These calculated values have been blurred a little, so none is exact.

With the approximate r2SCAN+rVV10 with HSE06 band edges functional, the barrier height for electrons going from PtTeS to PtSeS for PtSeS on PtTeS works out to 0.92 eV.
For a system consisting of Cu migration by the interstitial mechanism in YF3 (Pnma, orthorhombic, charge +2, unpaired electrons: 1), the approximate r²SCAN upper bound to the energy barrier for migration in three dimensions is 2.31 eV.
In this work, the barrier height for electrons going from Mo0.25W0.75Te2 to PbO for a vertical PbO/Mo0.25W0.75Te2 heterostructure of monolayers at the approximate r2SCAN+rVV10 with HSE06 band edges level is 1.76 eV.
Density functional theory with approximate HSE puts the metastable (5+/6+) thermodynamic transition level below the conduction band edge for N on O's site next to Y on Zr's site in HfZrO4 (Pc, an ordered alloy) (remark: the host may rearrange around N_O–Y_Zr(+6); N_O–Y_Zr(+6) may not be converged) at about 4.26 eV.
Result for H as an interstitial at the interface of AlAs on GaAs(001) (1.56×10¹⁴ per cm²) (remark: a nearly equal site gives another shift), approximate HSE level, energy to transfer the dopant from the AlAs interior to the interface: about 0.07 eV.
This section concerns N on O's site next to a vacancy of O in MgO (Fm-3m) (remark: N_O–v_O(+5) may not be converged), whose binding energy (N_O (q = +3) + V_O (q = +2) -> (N_O–V_O) (q = +5), energy released on pairing) in approximate PBE0 is about -1.4 eV.
Next is a S-vacancy complex (S_Si–V_Si) in diamond cubic Si (remark: at or just beyond a band edge in HSE06), where approximate r²SCAN puts the (+/2+) thermodynamic transition level above the valence band edge at about -0.07 eV.
The approximate r²SCAN number for the single-vacancy formation energy of vacancy-assisted diffusion of substitutional Au on Ni sites in fcc Ni (Fm-3m) is 1.33 eV.
For the φ_Bn for Fm-3m LaSe(100) on F-43m InP(110) (remark: this method failed a lab check: a barrier's change between two metals on one substrate), the approximate r2SCAN+rVV10 with HSE06 band edges value is 0.0 eV.
For the energy of the highest saddle point for an impurity jump of vacancy-assisted diffusion of substitutional F on O sites in tetragonal ZrO2 (P42/nmc, 1+ charge state) (remark: At the highest saddle the closed shell isn't the lowest electronic state), approximate r²SCAN yields 2.06 eV.
If approximate HSE06 + spin-orbit coupling is used for the B-on-Ge defect in atomic layer 2 (site 6, next to 3 Ge and 1 Si atoms) of the Si0.5Ge0.5/amorphous Ti0.50(Si,Ge)0.50 junction, wide sample 6, the resulting electron SBH shift is about 0.10 eV.
Turning to a PtBi2/6H-SiC (000-1) Schottky junction (remark: this method failed its lab check), the approximate r2SCAN with HSE06 band edges φ_Bn amounts to 1.32 eV.
With exchange and correlation described by approximate r²SCAN, the (2-/-) thermodynamic transition level above the valence band edge for Ge replacing Si complexed with Mg replacing Si (Ge_Si–Mg_Si) in 4H-SiC (P63mc) is 0.8 eV.
Note on 4H-SiC covered by a-Al0.9Y0.1O0.91N0.39 (remark: a learned potential made the glass): ΔE_v (barrier for holes) with approximate r2SCAN with hybrid band edges is 1.3 eV.
